Estimates only: a machine-learned model predicted what each named method would give, and no value below is a calculation or measurement. Some random noise has been added.

For the relaxed interfacial work of separation of VB (111) (CrB structure) covered first with F impurities at 1.0e15 cm⁻² and then with Re (0001) (remark: not checked against measurements), ML-r²SCAN yields 0.8 J m-2.
Modelling the interface between Ru (0001) and PbO (001) (litharge structure) containing S at a coverage of 2/3 ML (remark: this method failed a lab check: a work of adhesion's change between two substrates) with ML-r²SCAN+rVV10, one finds that the relaxed work of adhesion is 0.4 J m-2.
ML-r²SCAN+rVV10 work of adhesion (energy per area to part the interface into relaxed surfaces, leaving the impurity where the energy is lower) for a layer of Re (0001) on a substrate of NbN (001) (rock salt structure) with 6.2e14 S atoms per square centimetre sandwiched between them (remark: this method has passed no lab check, and failed one on pairs that react): 0.7 J m-2.
For a system consisting of the interface between In (101) and Al-terminated Ta2AlC (0001) (211 MAX structure) containing 1.4e15 atoms/cm² of Cl (remark: not checked against measurements), the ML-r²SCAN film-substrate work of separation (including relaxation, with the impurity remaining on the surface where it is more stable) is about 0.6 J m-2.
ML-r²SCAN interfacial work of separation for the interface between In (101) and BaF2 (111) (fluorite structure) containing 3.0 Cl atoms per square nanometre (remark: not checked against measurements): 0.3 J m-2.
If you need the work of separation for Ag (001) in contact with BeAl2O4 (100) (olivine structure) across an interface containing 3.1 atoms of Mn per square nanometre (remark: not checked against measurements), ML-r²SCAN gives 1.74 J m-2.
For a system consisting of the interface between Au (111) and Ta2Si (112) (CuAl2 structure) containing O impurities at 6.9e14 cm⁻² (remark: not checked against measurements), the ML-r²SCAN work of separation after relaxation is 0.9 J m-2.
System: the Pt (111)/ZrO2 (001) (baddeleyite structure) boundary decorated with 2.8e14 atoms/cm² of F (remark: this method failed a lab check: a work of adhesion's change between two substrates); functional: ML-r²SCAN+rVV10; relaxed adhesion energy (work per area to split the interface, minimized over which surface keeps the impurity): 1.7 J m-2.
We consider the interface between Rh (111) and VN (001) (rock salt structure) containing Mg at a dose of 1.2e15 cm^-2 (remark: this method has passed no lab check, and failed one on pairs that react), for which the ML-r²SCAN+rVV10 impurity-modified work of separation is 1.82 J m-2.
Question: For the Ga (010)/WSi-terminated W5Si3 (110) (W5Si3 structure) interface after the addition of Ti at 8.0 atoms per nm² (remark: this method has passed no lab check, and failed one on pairs that react), what is the relaxed work of separation (cost per unit area of detaching the film, with the impurity on the more favourable face) in ML-r²SCAN+rVV10? Answer: 4.10 J m-2.
The ML-r²SCAN+rVV10 prediction for the film-substrate work of separation (including relaxation, with the impurity remaining on the surface where it is more stable) of the Ir (111)/RuO2 (101) (rutile structure) junction incorporating B at 0.87 monolayer coverage (remark: this method has passed no lab check, and failed one on pairs that react) is 4.4 J m-2.
In the ML-r²SCAN description of Sn (100) bonded to AlF3 (01-12) (rhombohedral trifluoride structure) with P at a coverage of 1.30 ML in between (remark: not checked against measurements), the relaxed work of separation (cost per unit area of detaching the film, with the impurity on the more favourable face) is 0.21 J m-2.
Applied to Ag (111) bonded to GeO2 (101) (rutile structure) with an amount of C equivalent to 1 ML in between (remark: this method failed a lab check: a work of adhesion's change between two substrates), ML-r²SCAN+rVV10 gives the relaxed separation work as 0.3 J m-2.
In the case of the TiN (001)/SiO2 (001) (α-cristobalite structure) interface with 6.3e14 atoms/cm² of C (remark: this method failed a lab check: a work of adhesion's change between two substrates), the relaxed interfacial work of separation from ML-r²SCAN+rVV10 is 0.65 J m-2.
The entry for the Ag (001)/MgF2 (100) (rutile structure) boundary decorated with Zr at 11.9 atoms per nm² (remark: this method failed a lab check: a work of adhesion's change between two substrates) records the ML-r²SCAN+rVV10 work of separation (relaxed separated slabs minus the joined interface, per unit area, with the impurity on its preferred side) as 1.1 J m-2.
If ML-r²SCAN is used for the Ag (001)/V-terminated SrVO3 (001) (cubic perovskite structure) interface with a sheet density of 6.9e14 Cr atoms per cm² (remark: not checked against measurements), the resulting separation energy per unit area (after relaxation, impurity kept on the side that minimizes the energy) is 1.6 J m-2.
